| crystal | symmetry | theory | result |
|---|---|---|---|
| Ag₃MgScSe₄ | P4̄3m, No. 215 | ML-r2SCAN | energy harvesting figure of merit in the optimum orientation 0.91 GPa |
| F-43m YNiSb(110) on Pnnm RuAs2(001), fit 3 | - | ML-r2SCAN+rVV10 with HSE06 band edges | electron barrier from RuAs₂ into YNiSb -0.40 eV |
| Sr2PdF6 | Cmce | ML-r2SCAN | phonon free energy at 1000 K -321 meV/atom |
| Zr₇Ta₂₀Nb₂₁ | Cmmm, No. 65 | ML-r2SCAN | cohesive energy per atom 6.93 eV/atom |
| CaZn4Se5 | P3m1 | ML-r2SCAN | E_bind of the hole polaron 46 meV |
| C2H6ONCl | P21/m | ML-r2SCAN with spin–orbit coupling | conduction-band spin splitting Δc 0.0 meV |
| Pr₂In₂I | P6₃/mmc, No. 194 | ML-r2SCAN+rVV10 | figure of merit ρ0λ 40.6 ×10⁻¹⁶ Ω m² |
| MgMn₃S₄ | Pmn2₁, No. 31 | ML-r2SCAN+rVV10 shifted to the HSE06 gap | reciprocal dispersive power 17.2 |